Wherever a method is named below, the value is a machine-learned estimate of what it would give, not a calculation or measurement. Some random noise has been added.

Note on interstitial Zr where Zr5Ge3 meets Si(110) (remark: an idealized interface): segregation energy with surrogate r2SCAN is about -2.7 eV.
The value we adopt for the surrogate r2SCAN minimum segregation energy (interface minus semiconductor interior, at the most favourable site) of Ti5Ge3 (Mn5Si3 type) on SiGe(110) with one Sb atom in place of a host Si atom at the interface (remark: an idealized interface) is about -0.2 eV.
We report the surrogate r2SCAN interfacial segregation energy for an interstitial Cr atom at the Si(111) face beneath a layer of TiN (rock salt) (remark: an idealized interface) as -2.5 eV.
The surrogate r2SCAN value of the segregation energy (final minus initial energy as the dopant leaves the semiconductor interior for the best interface site) for As occupying one Ge site at the interface that Ge(001) forms with Au2Ga (remark: an idealized interface) is -1.17 eV.
The interfacial segregation energy obtained with surrogate r2SCAN for the Al interstitial at the boundary between Si(001) and a film of amorphous Zn0.7Zr0.3O1.3 (remark: an idealized interface; a learned potential made the glass) is -4.82 eV.
Modelling substitutional Ge on the Si site where Pt meets Si(110) (remark: an idealized interface) with surrogate r2SCAN, one finds that the segregation energy (minimum dopant energy over interface sites minus its energy within the semiconductor) is about -0.08 eV.
For a single S interstitial sitting between the TiNiGa film and the Ge(110) surface (remark: an idealized interface), we find the surrogate r2SCAN interface segregation energy (referenced to the dopant inside the semiconductor, negative if the best interface site attracts it) to be about -2.9 eV.
The surrogate r2SCAN result for the segregation energy (final minus initial energy as the dopant leaves the semiconductor interior for the best interface site) of Ni on Si(001) with one Au atom in an interstitial position at the interface (remark: an idealized interface) is -3.12 eV.
Within the surrogate r2SCAN approximation, the dopant segregation energy for As on the Si sublattice at the junction of Re and Si(111) (remark: an idealized interface) takes the value -0.7 eV.
What does surrogate r2SCAN give for the bulk-to-interface transfer energy (dopant energy at the best interface site minus that in the semiconductor) of a single B atom replacing Ge at the buried interface of ZrSi-covered Ge(111) (remark: an idealized interface)? -0.64 eV.
For the HfRh/Si(111) heterointerface hosting one Te atom in place of a host Si atom (remark: an idealized interface), we find the surrogate r2SCAN energy of segregation (dopant at the optimal interface site minus dopant in the semiconductor) to be about -1.6 eV.
